Q: What does ML-r2SCAN+rVV10 give for the neutral V_I defect in rhombohedral Ni2SnI6 [R3m] (I-rich)?
A: The E_form is 1.83 eV.

Task: estimate the ML-r²SCAN result for the neutral V_Ni defect in orthorhombic Hf2Co2Ni [Immm] (Ni-rich).
Answer: E_form 1.91 eV

Q: What does ML-r2SCAN+D4 give for the neutral V_S defect in monoclinic Ga2Ge7Pd7S31 [P2/m] (S-rich)?
A: The E_form is 0.62 eV.

Q: What does ML-r²SCAN give for the neutral V_Mg defect in orthorhombic SrMg2Ag [Cmcm] (Mg-rich)?
A: The E_form is 1.07 eV.